Crystal  Symmetry  Case  Theory  Remark  Result
W (110)/wolframite-structured InTaO4 (010) stack  -  -  ML-r2SCAN+rVV10 with HSE06 band edges  -  n-type SBH 1.2 eV
Ti2SiN  R-3m  (10-14) facet  ML-DFT-r2SCAN  -  ΔE_ads(NH2) at the r²SCAN level -0.9 eV
Y6Zr2Al12InAg3  P-1  -  ML-DFT-r2SCAN  -  formation energy -0.5 eV atom⁻¹
a-Se51Sb22S21Ge6  -  -  ML-r2SCAN+D3  a learned potential made the glass  predicted band gap (tail states excluded) 1.4 eV